These calculated values have been blurred a little, so none is exact

With approximate DFT-HSE06, we obtain for N on O's site next to Ti on Hf's site in monoclinic HfO2 (space group P21/c) a (2+/1-) transition level above the valence band of 1.73 eV.